Machine-learning estimates, not calculations

At the ML-predicted r2SCAN+rVV10 level, P63/mmc Co(10-10) on P4/nmm NdOCl(001) (remark: this method failed a lab check: work of separation) shows an interface separation energy of 0.6 J/m².
At the ML-predicted r2SCAN+rVV10 level, CuAlTe2(001) with an ErSb(100) overlayer (remark: this method failed a lab check: work of separation) shows an interface separation energy of 0.7 J/m².
According to ML-predicted r2SCAN+rVV10, Te2SO7(110) with an In(001) overlayer (remark: this method failed a lab check: work of separation) has an interface separation energy of 0.5 J/m².
At the ML-predicted r2SCAN+rVV10 level, SrTl(110) with a Ti5Se4(110) overlayer shows an interface separation energy of 1.1 J/m².
According to ML-predicted r2SCAN+rVV10, LaRh2(111) with a PtTe2(0001) overlayer has an interface separation energy of 1.8 J/m².
According to ML-predicted r2SCAN+rVV10, KN3(001) with a Ti3InN(100) overlayer (remark: this method failed a lab check: work of separation) has an interface separation energy of 1.9 J/m².
At the ML-predicted r2SCAN+rVV10 level, La(111) on MgB-ended MgB2(10−14) (aluminium diboride structure) (remark: this method has passed no lab check, and failed one on pairs that react) shows a work of interfacial separation per unit area of 2.7 J/m².
According to ML-predicted r2SCAN+rVV10, HfTe2(0001) with a ThN(100) overlayer has an interface separation energy of 1.3 J/m².
At the ML-predicted r2SCAN+rVV10 level, Li(100) with a Nb3Si2(100) overlayer shows an interface separation energy of 2.2 J/m².
At the ML-predicted r2SCAN+rVV10 level, Mg(0001) with a Ni2In3(10-10) overlayer shows an interface separation energy of 2 J/m².
According to ML-predicted r2SCAN+rVV10, C2/c ZnSiO3(100) on Fd-3m Ge(111) has an interface separation energy of 1.3 J/m².
At the ML-predicted r2SCAN+rVV10 level, CaAg(010) with a TiB2(10-12) overlayer shows an interface separation energy of 2.3 J/m².
At the ML-predicted r2SCAN+rVV10 level, ZrSi(111) with a Ru5Si3(010) overlayer shows an interface separation energy of 3.8 J/m².
According to ML-predicted r2SCAN+rVV10, WS2(0001) with a RbNdS2(0001) overlayer has an interface separation energy of 0.2 J/m².
At the ML-predicted r2SCAN+rVV10 level, P42/mnm SnO2(110) on F-43m BP(100) shows an interface separation energy of 2.9 J/m².
At the ML-predicted r2SCAN+rVV10 level, Ca(001) on a tugarinovite-type MoO2(010) substrate (remark: this method has passed no lab check, and failed one on pairs that react) shows a work of interfacial separation per unit area of 2.6 J/m².